Surrogate-model predictions

the FeAl3Si2 (001)/Sr2ZnN2 (001) interface was studied in ML-r2SCAN+rVV10 (remark: this method failed a lab check: work of separation), where its work per unit area to separate the interface into two free surfaces equals 1.7 J m-2. the TiTe2 (0001)/LaPd3 (111) interface was studied in ML-r2SCAN+rVV10, where its work per unit area to separate the interface into two free surfaces equals 1.3 J m-2. the PrPt2 (110)/Pd5B2 (100) interface was studied in ML-r2SCAN+rVV10, where its work per unit area to separate the interface into two free surfaces equals 3.1 J m-2. Within ML-r2SCAN+rVV10, the Co2Si (001)/LaSb5O12 (10-14) interface (remark: this method failed a lab check: work of separation) is found to have a work per unit area to separate the interface into two free surfaces of 1.8 J m-2.